A fitted model's guesses for known or invented materials (not first-principles results):

At the ML-r²SCAN level, SbAsO4 (I4_1md) (for T = 300 K) shows an isotopically pure lattice thermal conductivity of 3.5 W/(m K).

At the ML-r2SCAN+rVV10 level, ordered BeZn1.75Cd0.25S3 (Cc) (temperature: 300) shows a mean lattice thermal conductivity with one isotope of each element at 300 K by the Boltzmann equation in r2SCAN of 10.6 W/(m K).

According to ML-r²SCAN, YScP2O8 (I-4m2) has a mean lattice thermal conductivity with one isotope of each element at 300 K by the Boltzmann equation in r2SCAN of 10.2 W/(m K).

According to ML-r2SCAN+rVV10, Mo2TeS3 (P3m1) has a mean lattice thermal conductivity with one isotope of each element at 300 K by the Boltzmann equation in r2SCAN of 48 W/(m K).

According to ML-r2SCAN+U, Zn2CoRuO6 (C2/m) (for T = 300 K) has an isotopically pure lattice thermal conductivity of 7.9 W/(m K).

According to ML-r2SCAN+U, Ni4TiGeO8 (Immm) (for T = 300 K) has an isotopically pure lattice thermal conductivity of 19.0 W/(m K).

At the ML-r²SCAN level, KNa2TmTe2S2 (R3) (temperature: 300) shows a mean lattice thermal conductivity with one isotope of each element at 300 K by the Boltzmann equation in r2SCAN of 1.02 W/(m K).

At the ML-r²SCAN level, BeCdGe2As4 (I-4) shows a mean lattice thermal conductivity with one isotope of each element at 300 K by the Boltzmann equation in r2SCAN of 14.4 W/(m K).

At the ML-r²SCAN level, CaCrAlS4 (Cmcm) (at 300 K) shows an isotopically pure lattice thermal conductivity of 7.1 W/(m K).

At the ML-r²SCAN level, C5H9N3O2 (P2_1/c) shows a mean lattice thermal conductivity with one isotope of each element at 300 K by the Boltzmann equation in r2SCAN of 1.74 W/(m K).

According to ML-r²SCAN, CsVP2O7 (P2_1/c) (for T = 300 K) has an isotopically pure lattice thermal conductivity of 2.00 W/(m K).

At the ML-r2SCAN+rVV10 level, ThMo6Se2S6 (P-1) (for T = 300 K) shows an isotopically pure lattice thermal conductivity of 3.14 W/(m K).

According to ML-r²SCAN, AgZn2F5 (Cmcm) (at 300 K) has an isotopically pure lattice thermal conductivity of 1.76 W/(m K).

According to ML-r²SCAN, CuC4ONH7Cl (C2/m) (for T = 300 K) has an isotopically pure lattice thermal conductivity of 1.44 W/(m K).

According to ML-r2SCAN+U, BaVP2O8 (P2_1/c) (for T = 300 K) has an isotopically pure lattice thermal conductivity of 1.52 W/(m K).

At the ML-r²SCAN level, Ge2ReO6 (P-31m) shows a mean lattice thermal conductivity with one isotope of each element at 300 K by the Boltzmann equation in r2SCAN of 38 W/(m K).

According to ML-r²SCAN, MnGa2Se3S (P1) (for T = 300 K) has an isotopically pure lattice thermal conductivity of 7.3 W/(m K).

At the ML-r²SCAN level, ZnAl2ZrN4 (I23) (temperature: 300) shows a mean lattice thermal conductivity with one isotope of each element at 300 K by the Boltzmann equation in r2SCAN of 21.3 W/(m K).

At the ML-r2SCAN+rVV10 level, GaB4As5 (R3m) (temperature: 300) shows a mean lattice thermal conductivity with one isotope of each element at 300 K by the Boltzmann equation in r2SCAN of 108 W/(m K).

According to ML-r²SCAN, Ca7Ti2Sb4O21 (R-3m) (for T = 300 K) has an isotopically pure lattice thermal conductivity of 3.11 W/(m K).

At the ML-r²SCAN level, LiAlP2O7 (Pm) (at 300 K) shows an isotopically pure lattice thermal conductivity of 6.7 W/(m K).

According to ML-r²SCAN, Zn2MnS3 (Cc) (for T = 300 K) has an isotopically pure lattice thermal conductivity of 20.3 W/(m K).

At the ML-r²SCAN level, Ta2Zn12S9O8 (P-43m) (at 300 K) shows an isotopically pure lattice thermal conductivity of 9.6 W/(m K).

According to ML-r2SCAN+U, V3Fe26O47 (I41/a) (at 300 K) has an isotopically pure lattice thermal conductivity of 6.4 W/(m K).